Values estimated by a neural network for materials that may not exist (not calculations).

PbTe (Fm-3m), F on Te's site | ML-DD-RSH-CAM (remark: further charges may be stable) | donor level (+/0) above E_v: 0.9 eV
Ga₂S₃ (Cc, no. 9), point defect Ni_Ga | ML-r²SCAN with HSE06 band edges (remark: further charges may be stable) | donor level (+/0) above E_v: 0.2 eV
ordered In₁.₅Ga₀.₅O₃ (R3̄, no. 148), point defect Ag_Ga | ML-HSE06 (remark: further charges may be stable) | donor level (+/0) above E_v: 0.7 eV
BaAsSe₃ (P2₁/c, no. 14), point defect Br_Se | ML-r²SCAN+rVV10 with HSE06 band edges (remark: further charges may be stable) | donor level (+/0) above E_v: 1.2 eV
Pr₂(HPO₃)₃·H₂O (P2₁/c, no. 14), point defect Ga_Pr | ML-DD-RSH-CAM (remark: further charges may be stable; 4f levels left out) | donor level (+/0) above E_v: 2.2 eV
AgHg₂AlSe₄ (I4̄, no. 82), point defect Hg_Ag | ML-HSE06 (remark: further charges may be stable) | donor level (+/0) above E_v: 0.9 eV
Nd₂WO₆ (P2₁2₁2₁, no. 19), point defect Va_Nd | ML-r²SCAN with HSE06 band edges (remark: further charges may be stable; 4f levels left out) | donor level (+/0) above E_v: 1.5 eV
double perovskite Ca₃TeO₆, point defect N_O | ML-HSE06 (remark: further charges may be stable) | donor level (+/0) above E_v: 1.4 eV